compound & space group & system & theory & remark & result \\
\hline
TlAsO$_{2}$ & #9 & - & ML-r2SCAN+rVV10 shifted to the HSE06 gap & - & photovoltaic efficiency limit of a 0.5 μm film from direct optical transitions 1.0 % \\
AgAlO$_{2}$ & #122 & Ge$_\text{Al}$ & ML-HSE06 & further charges may be stable & donor level (+1/0) below E$_{c}$ 0.00 eV \\
ScIrAl$_{4}$ & #63 & - & ML-r2SCAN & - & Fermi-level density of states 0.321 per eV per atom \\
Ba$_{3}$Hg$_{2}$As$_{2}$Pd & #38 & - & ML-r2SCAN+rVV10 & - & lowest plasmon energy 10.0 eV \\
monoclinic In$_{2}$Ge$_{2}$O$_{7}$(010) contacted by B2 HoHg(100) & - & - & ML-r2SCAN+rVV10 with HSE06 band edges & this method failed a lab check; 4f levels left out & E$_{F}$ − E$_{v}$ at the interface 4.15 eV \\
Re$_{8}$Ge$_{2}$As & #71 & - & ML-r2SCAN & - & interband ε$_{2}$ at 5 eV 16.5 \\
Ru$_{5}$Si$_{2}$ & #63 & - & ML-r2SCAN & - & Fermi-level density of states 0.75 per eV per atom \\
Ca$_{3}$Tm$_{2}$Cu$_{9}$NiO$_{16}$ & #2 & - & ML-r2SCAN+U & 4f levels left out & predicted min. direct gap 1.22 eV \\
La$_{3}$Al$_{4}$Ge$_{4}$ & #12 & - & ML-r2SCAN & - & ε″(633 nm) 19.1 \\
hexagonal Ta$_{4}$AlC$_{3}$(0001)/orthorhombic AlGaN$_{2}$(100) [wurtzite (11-20)] interface & - & - & ML-r2SCAN+rVV10 & - & interface dipole barrier 0.87 eV \\
orthorhombic LaYO$_{3}$(100) contacted by monoclinic CuAl(001) & - & - & ML-r2SCAN+rVV10 with HSE06 band edges & this method failed a lab check & E$_{F}$ − E$_{v}$ at the interface 4.09 eV \\
CsCa$_{2}$InH$_{2}$Cl$_{2}$F$_{2}$ & #2 & - & ML-r2SCAN & - & cohesive energy (E$_{coh}$) 3.76 eV atom⁻¹ \\
LuMnC$_{2}$ & #194 & - & ML-r2SCAN & - & real part of the dielectric constant at a wavelength of 633 nm 7.6 \\
C8F8Cl2MgTa4 & I4122 & - & ML-r2SCAN+rVV10 shifted to the HSE06 gap & - & RI (long-wavelength limit) 2.15 \\
Li$_{2}$Al$_{2}$SeS$_{3}$ & #5 & - & ML-r2SCAN and HSE06 & - & largest piezoelectric shear constant d 9.3 pC/N \\
SrReF$_{6}$ & #148 & - & ML-r2SCAN+U & - & cell volume per atom 17.5 Å³/atom \\
V3Ag & Pm-3n & - & ML-r2SCAN & - & R(550 nm) 59.9 % \\
Mn$_{2}$AlSi & #47 & - & ML-r2SCAN & - & ρ$_{0}$ × λ 17.7 ×10⁻¹⁶ Ω m² \\
W(NO$_{3}$)$_{2}$ & #14 & - & ML-r2SCAN with spin–orbit coupling & - & k-linear spin-splitting coefficient of the valence band 0.0000 eV Å \\
TiPtIr6 & P-6m2 & - & ML-r2SCAN & - & v$_{F}$,rms 3.77 ×10⁵ m/s \\
Ba$_{9}$Zn$_{6}$Pt$_{2}$Rh$_{4}$ & #71 & - & ML-r2SCAN & - & lowest plasmon energy 8.4 eV \\
Hf$_{2}$P$_{4}$Se$_{7}$S$_{7}$ & #70 & evaluated at temperature T = 300 K & ML-r2SCAN+rVV10 & - & κ$_{L}$ along c 0.93 W m-1 K-1 \\
Rb$_{3}$CaF$_{5}$ & #62 & - & ML-r2SCAN+rVV10 & - & T$_{D}$ derived from the average phonon frequency 334 K \\
NbCo12Ge3 & P4/mmm & - & ML-r2SCAN & - & abs. cross section per particle volume (small sphere in water, 700–1350 nm) 3.79 μm²/μm³ \\
Ca2MoO4 & Pbam & - & ML-r2SCAN & - & predicted min. direct gap 0.71 eV \\
Sb10S3 & R-3m & - & ML-r2SCAN+rVV10 & - & elastic anisotropy (universal index) 2.64 \\
SbZnS$_{3}$ & #146 & - & ML-r2SCAN & - & sub-bandgap reflectance 0.252 \\
BaGd$_{2}$S$_{4}$ & #62 & - & ML-r2SCAN & - & valence-band Fröhlich constant 2.45 \\
Mg$_{6}$CoRu$_{5}$PtW & #155 & - & ML-r2SCAN & - & longitudinal sound velocity 5.24 km s⁻¹ \\
Na$_{3}$BiMg$_{2}$O$_{6}$ & #12 & - & ML-r2SCAN & - & predicted ∂E$_{g}$/∂(ln V) -4.28 eV \\
Ge$_{2}$SiTe$_{4}$ & #14 & Ge$_\text{Si}$, at the chemical potential limit most favorable to the defect & ML-r2SCAN+rVV10 with HSE06 band edges & further charges may be stable & formation energy E$_{f}$ of the defect with charge +1 for a Fermi level at the top of the valence band 0.50 eV \\
Ca$_{2}$PrSbO$_{6}$ & #14 & - & ML-r2SCAN & - & refraction index 1.96 \\